A fitted model's guesses for real and hypothetical materials (not first-principles results):

compound  symmetry  functional  longitudinal speed of sound [km s⁻¹]
Ge2Ir3As3  Pmmm, #47  ML-r2SCAN  5.2
HgCoSe2  Pna2_1, #33  ML-r2SCAN  3.3
Sr3Gd2O6  I4/mmm, #139  ML-r2SCAN  5.0
EuGd7Cl7O8F  R-3m  ML-r2SCAN+rVV10  4.3